## MoRe₂ (No. 12)
ML-r²SCAN results
modulus of elasticity in shear: 160 GPa

## ZrSi on β-Ga2O3(001)
ML-r²SCAN with HSE06 band edges results
remark: this method failed a lab check
electron injection barrier: -0.01 eV

## Ca3AsP (Pnma)
ML-r²SCAN+rVV10 results
modulus of elasticity in shear: 25.4 GPa

## amorphous Mg45N32Sr23 oxide
ML-r²SCAN+rVV10 results
remark: a learned potential made the glass
density (d): 3.74 g/cm³

## CaPdPt₂O₆ (No. 65)
ML-r²SCAN results
valence-band hole effective mass: 1.43 m₀

## cadmium selenide (0001) covered by LaPd₃
ML-r²SCAN results
interface energy per unit area: -0.32 J/m2

## TaZr₂InCu₂Ga₃ (No. 38)
ML-r²SCAN results
plasma frequency: 2.31 eV

## Al2GeS (I-42d), (103) surface
ML-r²SCAN+rVV10 results
surface formation energy: 0.98 J/m2